# ML estimates for materials that may not exist (not simulated directly)

Compound & Space group & Case & Theory & Remark & Result \\
\hline
WRh3 on Ge(110) & - & - & ML-r2SCAN & - & interface energy 0.31 J/m² \\
film of Zn(0001) on baryte-structured BaSO₄(100) & - & - & ML-r²SCAN+rVV10 with HSE06 band edges & - & electron barrier 3.12 eV \\
InAs₀.₇₅P₀.₂₅/GaAs₀.₀₆₂₅Sb₀.₉₃₇₅ heterojunction, coherently strained to (001)-oriented In₀.₈₇₅Al₀.₁₂₅As & - & - & ML-HSE06 + spin-orbit coupling & this method failed a lab check & electron barrier from the first layer into the second 0.75 eV \\
beryllium arsenide & P4₂/nmc & - & ML-r2SCAN & - & static dielectric constant 17.1 \\
ScBaTe₃ & C2/m & (201̄) face & ML-r²SCAN+rVV10 & - & ionization energy 4.63 eV \\
amorphous ZrO₂–crystalline Cd interface, with 4.5 O/nm² at the interface & - & - & ML-r2SCAN & a learned potential made the glass; this method failed a lab check & effective work function 4.86 eV \\
Zn₃Ni₄Ti & Pmma & - & ML-r2SCAN & - & plasma frequency 3.37 eV \\
NiScAs & P6̄2m & - & ML-r2SCAN & - & formation energy -1.05 eV/atom \\
Bi₂CuSr & P4/nmm & (001) face & ML-r²SCAN+rVV10 & - & work function 4.42 eV \\
GaAs₀.₆₈₇₅Sb₀.₃₁₂₅/In₀.₆₂₅Al₀.₃₇₅P heterojunction, coherently strained to (001)-oriented In₀.₁₈₇₅Ga₀.₈₁₂₅As & - & - & ML-HSE06 + spin-orbit coupling & this method failed a lab check & hole barrier from the first layer into the second 1.03 eV \\
film of Au(001) on CrB-structured NbB(111) & - & - & ML-r²SCAN+rVV10 & this method failed a lab check & work of separation 3.09 J/m² \\
BaSbSe₂F & P1̄ & (001) face, from the bulk band edges & ML-r²SCAN+rVV10 & - & ionization energy 5.78 eV \\
melt-quenched amorphous B₀.₄₂Al₀.₃₅Y₀.₂₃O₁.₅ & - & - & ML-r²SCAN+rVV10 & a learned potential made the glass & density 3.34 g/cm³ \\
Al(001) on Si2N2O(110) (sinoite structure) & - & - & ML-r²SCAN+rVV10 with HSE06 band edges & - & electron barrier 3.77 eV \\
Au₄Ni₅ & I4/mmm & (110) face & ML-RPBE & - & adsorption energy of H by RPBE -0.25 eV \\
chromic anhydride & C2/c & evaluated at temperature T = 300 K & ML-r2SCAN & - & isotopically pure lattice thermal conductivity 2.03 W/(m K) \\